Q: What does ML-r2SCAN give for a largely disordered PtY electrode on amorphous HfO2, with 4.5 interfacial O atoms per nm² (remark: a learned potential made the glass; this method failed a lab check)?
A: The Φm,eff is 3.66 eV.

Q: What does ML-r2SCAN give for a Ba3Cd electrode on amorphous Al2O3 (remark: a learned potential made the glass; this method failed a lab check)?
A: The Φm,eff is 3.26 eV.

Task: estimate the ML-r2SCAN result for a crystalline Ta3ZrC4 electrode on amorphous HfSiO4 (remark: a learned potential made the glass; this method failed a lab check).
Answer: Φm,eff 4.22 eV

Q: What does ML-r2SCAN give for an InMg electrode on amorphous Al2O3 (remark: a learned potential made the glass; this method failed a lab check)?
A: The Φm,eff is 3.47 eV.

Task: estimate the ML-r2SCAN result for a W3Ga electrode on amorphous Al2O3 (remark: a learned potential made the glass; this method failed a lab check).
Answer: Φm,eff 4.14 eV

Q: What does ML-r2SCAN give for a crystalline MoScC2 electrode on amorphous Al2O3, with 7 interfacial O atoms per nm² (remark: a learned potential made the glass; this method failed a lab check)?
A: The Φm,eff is 4.44 eV.

Q: What does ML-r2SCAN give for a Zr3Pt electrode on amorphous Al2O3, with 4.5 interfacial O atoms per nm² (remark: a learned potential made the glass; this method failed a lab check)?
A: The Φm,eff is 3.66 eV.

Q: What does ML-r2SCAN give for Mn3Ta on amorphous HfO2 (remark: a learned potential made the glass; this method failed a lab check)?
A: The Φm,eff is 3.89 eV.

Task: estimate the ML-r2SCAN result for TiW on amorphous HfSiO4 (remark: a learned potential made the glass; this method failed a lab check).
Answer: Φm,eff 3.99 eV

Q: What does ML-r2SCAN give for a crystalline InWN2 electrode on amorphous Al2O3, with 2 interfacial O atoms per nm² (remark: a learned potential made the glass; this method failed a lab check)?
A: The Φm,eff is 4.36 eV.

Task: estimate the ML-r2SCAN result for a Mo3V electrode on amorphous Al2O3, with 2 interfacial O atoms per nm² (remark: a learned potential made the glass; this method failed a lab check).
Answer: Φm,eff 4.12 eV

Task: estimate the ML-r2SCAN result for crystalline Y on amorphous Al2O3 (remark: a learned potential made the glass; this method failed a lab check).
Answer: Φm,eff 3.32 eV

Task: estimate the ML-r2SCAN result for an In3Ni electrode on amorphous SiO2 (remark: a learned potential made the glass; this method failed a lab check).
Answer: Φm,eff 4.08 eV

Task: estimate the ML-r2SCAN result for a TaY electrode on amorphous Al2O3 (remark: a learned potential made the glass; this method failed a lab check).
Answer: Φm,eff 3.39 eV

Q: What does ML-r2SCAN give for a crystalline TiWC2 electrode on amorphous ZrO2, with 7 interfacial O atoms per nm² (remark: a learned potential made the glass; this method failed a lab check)?
A: The Φm,eff is 4.05 eV.

Q: What does ML-r2SCAN give for a Ga3Al electrode on amorphous HfO2 (remark: a learned potential made the glass; this method failed a lab check)?
A: The Φm,eff is 3.68 eV.